{"compound": "Tl2BaTe2", "space_group": "R-3m", "method": "ML-HSE06 with spin-orbit coupling where it matters, averaged at 300 K, over all directions", "average hole effective mass (HSE06) [mₑ]": 0.285}
{"compound": "Mg2CoZrRh4", "space_group": "P4/mmm", "method": "ML-r2SCANh", "formation enthalpy [eV atom⁻¹]": -0.60}
{"compound": "amorphous Ti0.91La0.09O1.955", "method": "ML-r2SCAN with HSE06's shift", "remark": "a learned potential made the glass; this method failed a lab check", "predicted Tauc bandgap E_g [eV]": 4.05}
{"compound": "P6/mmm NbB2(0001)/P21/c ZrO2(110), fit 2", "method": "ML-r2SCAN+rVV10 with HSE06 band edges", "remark": "this method failed a lab check", "electron Schottky barrier [eV]": 1.05}
{"compound": "Sb(01-12)–1L HfS2 interface", "method": "ML-r2SCAN+rVV10", "unrelaxed work of adhesion [J/m2]": 0.34}
{"compound": "CoBa4O6", "space_group": "R-3c", "method": "ML-r2SCAN", "shear modulus of elasticity [GPa]": 40.2}
{"compound": "Ni2CuLaGe2", "space_group": "P-3m1", "method": "ML-r2SCAN", "electrical resistivity at 300 K [uOhm cm]": 21.4}
{"compound": "Sr2TlGe2Bi3O13", "space_group": "Pc", "method": "ML-r2SCAN", "m_e* [mₑ]": 0.81}
{"compound": "CuAu(101) deposited on ZrSiO4(100) (zircon type)", "method": "ML-r2SCAN+rVV10 with HSE06 band edges", "electron Schottky barrier [eV]": 2.21}
{"compound": "Pb(111) deposited on Ti-ended Ti2AlC(0001) (211 MAX type)", "method": "ML-r2SCAN+rVV10", "remark": "this method failed a lab check", "W_sep [J/m2]": 2.79}
{"compound": "Rb3AsTe3", "space_group": "C2/m", "method": "ML-r2SCAN+rVV10", "predicted band gap [eV]": 1.20}
{"compound": "InSc3O6", "space_group": "Cmc21", "method": "ML-r2SCAN+rVV10, averaged at 300 K", "mean hole effective mass m_h* [mₑ]": 2.40}
{"compound": "KCrSb2S7", "space_group": "I41/a", "method": "ML-r2SCAN and HSE06", "static ε_r": 14.2}
{"compound": "SrVO3/N-terminated diamond(100) metal-semiconductor junction", "method": "ML-r2SCAN with HSE06 band edges", "remark": "this method failed a lab check", "electron Schottky barrier [eV]": 3.34}
{"compound": "amorphous Si0.56La0.34Zn0.1O1.73", "method": "ML-r2SCAN with HSE06's shift", "remark": "a learned potential made the glass; this method failed a lab check", "predicted Tauc bandgap E_g [eV]": 6.28}
{"compound": "TaScO4", "space_group": "P2/c", "system": "O diffusion via vacancies, ion charge: -2, path: the easiest", "method": "ML-HSE06 on a learned potential's paths", "migration energy ΔE_m [eV]": 1.17}